Surrogate-model predictions for known or invented materials

Calculations on a TiN/GaAs(110) Schottky junction with ML-r²SCAN yield an interfacial energy per unit area (γ_int) of 1.87 J/m^2. Calculations on a LaZn/ZnSe(001) Schottky junction with ML-r²SCAN yield an interfacial energy per unit area (γ_int) of -1.93 J/m^2. With ML-r²SCAN, we obtain for a ScPt/InP(110) Schottky junction an interfacial energy per unit area (γ_int) of 0.15 J/m^2. Calculations on Ta5B6 on β-Ga2O3(100) with ML-r²SCAN yield an interfacial energy per unit area (γ_int) of 1.36 J/m^2. With ML-r²SCAN, we obtain for a ScRu/BP(001) Schottky junction an interfacial energy per unit area (γ_int) of 0.12 J/m^2. Calculations on a TiCr2/BP(110) Schottky junction with ML-r²SCAN yield an interfacial energy per unit area (γ_int) of 0.78 J/m^2. Calculations on a ZrC/ZnSe(001) Schottky junction with ML-r²SCAN yield an interfacial energy per unit area (γ_int) of -0.09 J/m^2. Calculations on a Ni2Ga3/Si(111) Schottky junction, with Zn segregated at the interface with ML-r²SCAN yield an interfacial energy per unit area (γ_int) of 0.79 J/m^2. With ML-r²SCAN, we obtain for Ta5B6 on InGaAs2(001) an interfacial energy per unit area (γ_int) of 1.66 J/m^2. With ML-r²SCAN, we obtain for a ScZn/Si(110) Schottky junction, with In segregated at the interface an interfacial energy per unit area (γ_int) of 0.10 J/m^2. Calculations on a Ho/β-Ga2O3(100) Schottky junction with ML-r²SCAN yield an interfacial energy per unit area (γ_int) of -6.92 J/m^2. Calculations on NbB on diamond(110) with ML-r²SCAN yield an interfacial energy per unit area (γ_int) of 4.50 J/m^2. With ML-r²SCAN, we obtain for a Nb3Ir/Si(100) Schottky junction an interfacial energy per unit area (γ_int) of 0.46 J/m^2. With ML-r²SCAN, we obtain for a Cr3Ga/GaP(100) Schottky junction an interfacial energy per unit area (γ_int) of 1.43 J/m^2. With ML-r²SCAN, we obtain for a VIr/ZnO(0001) Schottky junction an interfacial energy per unit area (γ_int) of -0.51 J/m^2. Calculations on a Ni3B/AlSb(001) Schottky junction with ML-r²SCAN yield an interfacial energy per unit area (γ_int) of 0.70 J/m^2.